WGe2/GaN(0001) interface
functional: ML-r2SCAN with HSE06 band edges
remark: this method failed a lab check
Schottky barrier to the conduction band: 1.2 eV

AuZn/ZnO(0001) interface
functional: ML-r2SCAN with HSE06 band edges
remark: this method failed a lab check
Schottky barrier to the conduction band: -0.1 eV

ZrOs/diamond(111) interface
functional: ML-r2SCAN with HSE06 band edges
remark: this method failed a lab check
Schottky barrier to the conduction band: 4.2 eV

Ni/3C-SiC(001) interface
functional: ML-r2SCAN with HSE06 band edges
remark: this method failed a lab check
Schottky barrier to the conduction band: 0.7 eV